Values estimated by a neural network for known or invented materials (not simulated directly)

Si₃₉C₆₁ glass (at.%, ρ = 2.617 g/cm³) by ML-r²SCAN (remark: a learned potential made the glass) => static k value 12.9
IrO₂ on N-terminated diamond(001) by ML-r²SCAN => interface energy E_int 2.09 J/m^2
NbCu12Si (Pmma) by ML-r²SCAN => electrical resistivity at 300 K 20.6 μΩ·cm
Al₀.₈₇Si₀.₁₃O₁.₃₄₁N₀.₁₄₉ glass by ML-r²SCAN (remark: a learned potential made the glass) => static k value 8.3
H₁₆N₆O₂S₃Si₃ (C2/c, No. 15) by ML-r2SCAN+rVV10 => predicted bandgap 4.09 eV
Hf2Ga3 on Si(110), with segregated Pd by ML-r²SCAN => interface energy E_int 0.38 J/m^2
In0.9375Al0.0625As0.875Sb0.125/In0.1875Al0.8125As0.125Sb0.875 on GaSb(110) by ML-HSE06 + SOC (remark: this method failed a lab check) => valence-band offset (In₀.₉₃₇₅Al₀.₀₆₂₅As₀.₈₇₅Sb₀.₁₂₅ minus In₀.₁₈₇₅Al₀.₈₁₂₅As₀.₁₂₅Sb₀.₈₇₅) -0.18 eV
BaBeC₂O₆ (P2₁2₁2₁, No. 19) by ML-r²SCAN => shear modulus 27.0 GPa